Machine-learning estimates, not calculations

Q: What does surrogate r2SCAN+rVV10 give for hexagonal Ru(0001) on top of cubic Ge(110) (remark: this method failed a lab check: work of separation)?
A: The ideal work of separation is 3.4 J m-2.